KBiS2 (10-14)/MgTe2O5 (010) heterojunction by ML-r2SCAN+rVV10 with HSE06 band edges → valence offset (film less substrate) 0.41 eV
NaBr (100)/KMgH3 (100) heterojunction by ML-r2SCAN+rVV10 with HSE06 band edges → valence offset (film less substrate) -1.71 eV
ZnAl2Se4 (100)/GeS (100) heterojunction by ML-r2SCAN+rVV10 with HSE06 band edges → valence offset (film less substrate) -2.37 eV
AgGaSe2 (101)/CdCl2 (0001) heterojunction by ML-r2SCAN+rVV10 with HSE06 band edges → valence offset (film less substrate) 3.10 eV
Fm-3m NaF(100) on Cmcm InVO4(010) by ML-r2SCAN+rVV10 with HSE06 band edges → valence offset (film less substrate) 0.26 eV
Ca3SnO (100)/cubic GeTe (110) heterojunction by ML-r2SCAN+rVV10 with HSE06 band edges → valence offset (film less substrate) 0.75 eV
AlF3 (11-20)/GaP (110) heterojunction by ML-r2SCAN+rVV10 with HSE06 band edges → valence offset (film less substrate) -6.89 eV
Bi2Se3O10 (100)/LaTaO4 (100) heterojunction by ML-r2SCAN+rVV10 with HSE06 band edges → valence offset (film less substrate) -0.61 eV
R-3m B(01-12) on P-3m1 SrMg2As2(0001), fit 2 by ML-r2SCAN+rVV10 with HSE06 band edges → valence offset (film less substrate) 0.64 eV
Ar (111)/CoRhO3 (11-20) [R-3c] heterojunction by ML-r2SCAN+rVV10 with HSE06 band edges → valence offset (film less substrate) -4.32 eV
InI (111)/Zn3P2 (001) heterojunction by ML-r2SCAN+rVV10 with HSE06 band edges → valence offset (film less substrate) -0.58 eV
P63/mmc MnTe(0001) on P-3m1 HfS2(0001) by ML-r2SCAN+rVV10 with HSE06 band edges → valence offset (film less substrate) 0.93 eV
R3m GeTe(11-20) on R-3m CuInO2(01-12) by ML-r2SCAN+rVV10 with HSE06 band edges → valence offset (film less substrate) 1.26 eV
CaGe2O5 (010)/HoNiSb (100) heterojunction by ML-r2SCAN+rVV10 with HSE06 band edges (remark: 4f levels left out) → valence offset (film less substrate) -4.24 eV
SrAgP (10-12)/Si (100) heterojunction, fit 2 by ML-r2SCAN+rVV10 with HSE06 band edges → valence offset (film less substrate) 0.46 eV
cubic GaN (110)/InP (100) heterojunction, fit 2 by ML-r2SCAN+rVV10 with HSE06 band edges → valence offset (film less substrate) -1.05 eV
Fm-3m BaF2(111) on R-3c Ga2O3(0001), fit 2 by ML-r2SCAN+rVV10 with HSE06 band edges → valence offset (film less substrate) -2.12 eV
Bi2GeO5 (100)/Al6Ge5 (10-11) heterojunction by ML-r2SCAN+rVV10 with HSE06 band edges → valence offset (film less substrate) -2.65 eV
SiGe (110)/Bi2Te2S (0001) heterojunction by ML-r2SCAN+rVV10 with HSE06 band edges → valence offset (film less substrate) 0.64 eV
GaS (0001)/MgH2 (110) heterojunction by ML-r2SCAN+rVV10 with HSE06 band edges → valence offset (film less substrate) 1.11 eV
IrF3 (10-14)/SrS2 (100) heterojunction by ML-r2SCAN+rVV10 with HSE06 band edges → valence offset (film less substrate) -0.55 eV
Ba2ZnO3 (010)/Cu2GeS3 (010) heterojunction by ML-r2SCAN+rVV10 with HSE06 band edges → valence offset (film less substrate) -0.29 eV
InN (0001)A/Ge (111) heterojunction, fit 2 by ML-r2SCAN+rVV10 with HSE06 band edges → valence offset (film less substrate) -1.13 eV
Sr2Nb2O7 (010)/ZnSiAs2 (101) heterojunction by ML-r2SCAN+rVV10 with HSE06 band edges → valence offset (film less substrate) -3.14 eV
P63/mmc CuScO2(10-10) on P63/mmc MoSe2(0001) by ML-r2SCAN+rVV10 with HSE06 band edges → valence offset (film less substrate) -0.45 eV
Sr3As4 (010)/CaMg2Bi2 (10-11) heterojunction by ML-r2SCAN+rVV10 with HSE06 band edges → valence offset (film less substrate) -0.98 eV
AlInP2 (001) [zincblende (100)]/DyNiSb (110) heterojunction by ML-r2SCAN+rVV10 with HSE06 band edges (remark: 4f levels left out) → valence offset (film less substrate) -0.92 eV
Ba2BiSbO6 (11-20)/Si (110) heterojunction, fit 2 by ML-r2SCAN+rVV10 with HSE06 band edges → valence offset (film less substrate) -1.19 eV
CuAlS2 (110)/SiB3 (010) heterojunction by ML-r2SCAN+rVV10 with HSE06 band edges → valence offset (film less substrate) -0.24 eV
CuSbS2 (100)/BiOF (001) heterojunction by ML-r2SCAN+rVV10 with HSE06 band edges → valence offset (film less substrate) 2.83 eV
TiNiSn (110)/trigonal SiO2 (10-11) heterojunction, fit 3 by ML-r2SCAN+rVV10 with HSE06 band edges → valence offset (film less substrate) 4.20 eV
Sr2NI (0001)/SiS2 (010) heterojunction by ML-r2SCAN+rVV10 with HSE06 band edges → valence offset (film less substrate) 0.97 eV